ML-r2SCAN+rVV10 with HSE06 band edges predicts that Pt (001)/PbF2 (110) has an electron injection barrier of 3.22 eV.

ML-r2SCAN+rVV10 with HSE06 band edges gives In(101) on LiCl(001) (rock salt structure) an electron injection barrier of 3.65 eV.

ML-r2SCAN+rVV10 with HSE06 band edges gives Mo(110) on HfGeO4(112) (scheelite structure) an electron injection barrier of 2.30 eV.

ML-r2SCAN+rVV10 with HSE06 band edges gives Sn (100)/corundum-type In2O3 (01−12) an electron injection barrier of -0.35 eV.

ML-r2SCAN+rVV10 with HSE06 band edges predicts that Ir (001)/LaAlO3 (10−10) has an electron injection barrier of 2.57 eV.

ML-r2SCAN+rVV10 with HSE06 band edges predicts that Rh (001)/Li2SiO3 (100) has an electron injection barrier of 3.35 eV.

ML-r2SCAN+rVV10 with HSE06 band edges gives Co (0001)/Ca-terminated CaTiO3 (010) an electron injection barrier of 0.88 eV.

ML-r2SCAN+rVV10 with HSE06 band edges predicts that RuAl (110)/Ti-terminated PbTiO3 (100) has an electron injection barrier of 0.73 eV.

ML-r2SCAN+rVV10 with HSE06 band edges gives Cu3Au(111) on Al2O3(11−20) (corundum structure) an electron injection barrier of 3.39 eV.

ML-r2SCAN+rVV10 with HSE06 band edges predicts that Fe(110) on NaTaO3(120) (orthorhombic perovskite structure) has an electron injection barrier of 0.13 eV.

ML-r2SCAN+rVV10 with HSE06 band edges gives Fe(110) on BeAl2O4(100) (olivine structure) an electron injection barrier of 4.70 eV.

ML-r2SCAN+rVV10 with HSE06 band edges gives Tl (0001)/ThO2 (110) an electron injection barrier of 2.95 eV.

ML-r2SCAN+rVV10 with HSE06 band edges gives NiAl (110)/LiGaO2 (010) an electron injection barrier of 1.28 eV.

ML-r2SCAN+rVV10 with HSE06 band edges predicts that Tl (0001)/GaN (10−10) has an electron injection barrier of 1.26 eV.

ML-r2SCAN+rVV10 with HSE06 band edges predicts that Fe (110)/ZrO2-terminated BaZrO3 (001) has an electron injection barrier of 1.34 eV.

ML-r2SCAN+rVV10 with HSE06 band edges predicts that K (110)/BiOCl (001) has an electron injection barrier of -0.40 eV.